Estimated by a model fitted to DFT

[ML-estimated r²SCAN] Al2O3 (C2/m), interstitial Ta (Ta_i) diffusion, θ-phase, q=+2: migration barrier = 1.58 eV
[surrogate r²SCAN] Cu2O (Pn-3m), In migration by the interstitial mechanism, cuprite, charge +1: migration barrier = 0.4 eV
[ML-estimated r²SCAN] GeO2 (P3_121), interstitial C (C_i) diffusion, α-quartz, q=+2: migration barrier = 1.23 eV
[ML-predicted r²SCAN] SiC (F-43m), Co migration by the interstitial mechanism, 3C, charge +3: migration barrier = 3.58 eV
[ML-r²SCAN] CdTe, interstitial Ta (Ta_i) diffusion, q=+3: migration barrier = 1.24 eV
[surrogate r²SCAN] BAs (F-43m), interstitial Ru (Ru_i) diffusion, zinc-blende, q=+2: migration barrier = 2.12 eV
[ML-r²SCAN] HfSiO4 (I4_1/amd), diffusion of the N_O-V_O complex, zircon-type, q=0: migration barrier = 3.14 eV
[surrogate HSE06] ZnS (F-43m), diffusion of the Hf_Zn-V_Zn complex, zinc-blende, q=-2: migration barrier = 1.79 eV
[ML-HSE06] ZrSiO4 (I4_1/amd), interstitial Pt (Pt_i) diffusion, zircon-type, q=0: migration barrier = 0.32 eV
[ML-estimated HSE06] GaAs, diffusion of the C_As-V_As complex, q=+2: migration barrier = 2.33 eV
[estimated r²SCAN] ZrO2 (P4_2/nmc), interstitial Ta (Ta_i) diffusion, tetragonal, q=+5: migration barrier = 2.68 eV
[estimated r²SCAN] Ga2O3 (C2/m), interstitial vanadium diffusion, β-phase, q=+1: migration barrier = 0.72 eV
[ML-predicted HSE06] BN (P63/mmc), K migration by the interstitial mechanism, hexagonal, charge +1: migration barrier = 0.33 eV
[surrogate r²SCAN] HfO2 (Pca2_1), interstitial vanadium diffusion, polar orthorhombic, q=+3: migration barrier = 2.47 eV
[ML-estimated r²SCAN] TiC (Fm-3m), O migration by the vacancy mechanism, rock-salt, on Ti's site, paired with a vacancy of Ti: migration barrier = 5.44 eV
[ML-HSE06] GaN, diffusion of the I_N-V_N complex, q=+3: migration barrier = 4.17 eV
[ML-estimated HSE06] GaSb, interstitial Ar (Ar_i) diffusion, q=0: migration barrier = 0.92 eV
[estimated HSE06] LaAlO3 (R-3c), interstitial Ag (Ag_i) diffusion, rhombohedral, q=0: migration barrier = 1.13 eV
[ML-estimated r²SCAN] Si, interstitial Cr (Cr_i) diffusion, q=+1: migration barrier = 0.76 eV
[ML-predicted HSE06] Sc2O3 (Ia-3), interstitial Ta (Ta_i) diffusion, bixbyite, q=+2: migration barrier = 2.47 eV
[ML-predicted r²SCAN] AlAs, diffusion of the La_Al-V_Al complex, q=-3: migration barrier = 2.34 eV
[ML-estimated HSE06] LiTaO3 (R3c), interstitial La (La_i) diffusion, rhombohedral, q=+3: migration barrier = 2.79 eV
[surrogate r²SCAN] ZnO (P63mc), Mo migration by the interstitial mechanism, wurtzite, charge +4: migration barrier = 1.36 eV
[surrogate HSE06] Y3Al5O12 (Ia-3d), interstitial In (In_i) diffusion, garnet, q=+3: migration barrier = 1.01 eV
[ML-r²SCAN] InP, interstitial W (W_i) diffusion, q=+4: migration barrier = 1.75 eV
[ML-estimated r²SCAN] ZnSe, interstitial W (W_i) diffusion, q=+4: migration barrier = 1.53 eV